compound & symmetry & system & method & remark & result \\
\hline
CuCr₄Ge₆O₂₅ & P4/mbm & - & ML-r²SCAN & - & linear birefringence 0.111 \\
aragonite-type PrBO₃ & - & - & ML-DD-r2SCANH & 4f levels left out & lowest direct band-to-band transition energy minus band gap in DD-r2SCANH 0.023 eV \\
LaSbSiO6 & P312 & neutral Sb vacancy, Sb-rich & ML-r²SCAN & - & formation energy without structural relaxation 14.3 eV \\
Zn₂Ir₂Fe & I4/mmm & - & ML-r²SCAN & - & AU 0.97 \\